Learned estimates of DFT results for known or invented materials (not calculations).

Task: estimate the ML-r²SCAN result for KLiS2O7 [P-1] (remark: without LO-TO splitting).
Answer: highest Γ-point phonon frequency 1311 cm⁻¹

Task: estimate the ML-r²SCAN result for IrZn4 [C2/c] (remark: without LO-TO splitting).
Answer: highest Γ-point phonon frequency 249 cm⁻¹

Task: estimate the ML-r²SCAN+rVV10 result for RaEuBr4 [C2/c] (remark: without LO-TO splitting).
Answer: highest Γ-point phonon frequency 144 cm⁻¹

Task: estimate the ML-r²SCAN result for K3BS3 [Pnma] (remark: without LO-TO splitting).
Answer: highest Γ-point phonon frequency 862 cm⁻¹

Q: What does ML-r²SCAN give for Sc3AlCrRhS9 [Cm] (remark: without LO-TO splitting)?
A: The highest Γ-point phonon frequency is 419 cm⁻¹.

Q: What does ML-r²SCAN give for K2Ca(SO4)2 [R-3m] (remark: without LO-TO splitting)?
A: The highest Γ-point phonon frequency is 1172 cm⁻¹.

Task: estimate the ML-r²SCAN result for BaNdAlO4 [I4mm] (remark: without LO-TO splitting).
Answer: highest Γ-point phonon frequency 629 cm⁻¹

Task: estimate the ML-r²SCAN+rVV10 result for K4HfS4 [P4_2/nmc] (remark: without LO-TO splitting).
Answer: highest Γ-point phonon frequency 386 cm⁻¹

Task: estimate the ML-r²SCAN+rVV10 result for Cu3Rh3S8 [R-3m] (remark: without LO-TO splitting).
Answer: highest Γ-point phonon frequency 400 cm⁻¹

Task: estimate the ML-r²SCAN+rVV10 result for Rb4Ca3Br10 [C2/m] (remark: without LO-TO splitting).
Answer: highest Γ-point phonon frequency 232 cm⁻¹

Task: estimate the ML-r²SCANh result for Pr6Ti2O6S7 [P2_1/m] (remark: without LO-TO splitting).
Answer: highest Γ-point phonon frequency 707 cm⁻¹

Task: estimate the ML-r²SCAN result for Y3SrO [Pm-3m] (remark: without LO-TO splitting).
Answer: highest Γ-point phonon frequency 294 cm⁻¹

Task: estimate the ML-r²SCAN result for Y3Sc3Cu2Sn3O4 [I4/mmm] (remark: without LO-TO splitting).
Answer: highest Γ-point phonon frequency 521 cm⁻¹

Task: estimate the ML-r²SCAN+U result for RbCoC4O4 [C2/c] (remark: without LO-TO splitting).
Answer: highest Γ-point phonon frequency 1986 cm⁻¹

Q: What does ML-r²SCAN+rVV10 give for NaRbSe [Pnma] (remark: without LO-TO splitting)?
A: The highest Γ-point phonon frequency is 184 cm⁻¹.

Q: What does ML-r²SCAN give for LaRhCu2 [Imma] (remark: without LO-TO splitting)?
A: The highest Γ-point phonon frequency is 224 cm⁻¹.